Al4SiO8 (space group C2/m) was studied in ML-HSE06, where its estimated energy gap equals 6.61 eV. Within ML-r2SCAN, LiRaYO3 (space group Cmcm) is found to have an effective mass of a hole (m*h) of 2.22 mₑ. The (10-12) facet of LiIrSeS (space group P3m1) was studied in ML-r²SCAN+rVV10, where its surface formation energy equals 1.01 J m-2. Within ML-r²SCAN+rVV10, 91ZrO2–9GeO2 glass (mol%) (remark: a learned potential made the glass) is found to have an E_form of -3.50 eV per atom. A neutral N vacancy in Mn2InPN4 (space group Pc) (N-rich) was studied in ML-r2SCAN, where its formation enthalpy equals 1.98 eV. Within ML-r²SCAN+rVV10, Ca(111) on LaInO3(010) (orthorhombic perovskite structure) (remark: this method failed a lab check) is found to have a work of separation of 3.17 J m-2. the Si(100)–ZrIr2 interface, with Sn segregated at the interface was studied in ML-r²SCAN with HSE06 band edges (remark: this method failed a lab check), where its electron Schottky barrier equals 0.47 eV. the ZnO(000-1)–ZrSi interface was studied in ML-r2SCAN, where its interfacial energy equals -2.31 J m-2. Ag2CuSbSe4 (space group I-42m) was studied in ML-r²SCAN+rVV10, where its estimated energy gap equals 0.00 eV. MgMn3Fe3Ag (space group Amm2) was studied in ML-r2SCAN, where its bulk modulus B0 equals 92 GPa. Within ML-r²SCAN+rVV10 with HSE06 band edges, the β-NaFeO2-type LiGaO2(100)–TiN(001) interface is found to have an electron Schottky barrier of 1.07 eV. NaSbO3/Sr0.5Ca0.5TiO3 on BiAl0.75Ga0.25O3(001) was studied in an ML model of a dielectric-dependent hybrid+SOC (remark: this method failed a lab check), where its Ec(Sr0.5Ca0.5TiO3) - Ec(NaSbO3) equals 0.97 eV. A neutral Zr vacancy in Pt2ZrGa (space group Fm-3m) (zirconium chemical potential at its upper limit) was studied in ML-r2SCAN, where its formation enthalpy equals 1.95 eV. The (201) facet of Cu5ReSi12 (space group Cmme) was studied in an ML model of the study of adsorption in HSE06 (starting from r²SCAN's structures), where its E_ads(H) from HSE06 equals -0.65 eV. Within ML-r2SCAN, the InP(110)–W2B interface is found to have an interfacial energy of 1.81 J m-2. the SiGe(110)–CrCo2Ga interface was studied in ML-r²SCAN with HSE06 band edges (remark: this method failed a lab check), where its electron Schottky barrier equals 0.62 eV.